# Predictions of a model fitted to DFT

Calculations on 1L-PtSe₂ on a VS₂ electrode with ML-r2SCAN+rVV10 yield an unrelaxed separation energy per unit area of 0.31 J/m².
Calculations on crystalline NiRh on amorphous HfO2 with 4.5 O/nm² between them with ML-DFT (r2SCAN) (remark: a learned potential made the glass; this method failed a lab check) yield an EWF of 5.42 eV.
With ML-r2SCAN+U, we obtain for a (001) slab of triclinic BaFe₂(P₂O₇)₂ (space group P-1) (from the bulk band edges) an IP of 8.35 eV.
With ML-DFT (r2SCAN), we obtain for a neutral V vacancy in Hf6Rh7V16 (space group I4/m) (V-rich) an E_form of 1.94 eV.
Calculations on Hf and Mn on each other's sites in HfMn2Pt9 (space group P4/mmm) (charge: 0) with ML-DFT (r2SCAN) yield a formation energy of a close antisite pair of -0.06 eV.
Calculations on hexagonal La₇Rh₃ (space group P6₃mc) with ML-DFT (r2SCAN) (remark: without LO-TO splitting) yield a maximum zone-center phonon frequency (no LO-TO splitting) of 130 1/cm.
Calculations on rhombohedral Tm₈In₃GaTeS₃ (space group R-3) with ML-hybrid DFT (HSE06) (remark: 4f levels left out) yield a predicted E_gap of 0.00 eV.
With ML-DFT (r2SCAN), we obtain for a (114) slab of tetragonal BaRh₂P₄ (space group I4/mmm) a γ_surf of 0.72 J/m².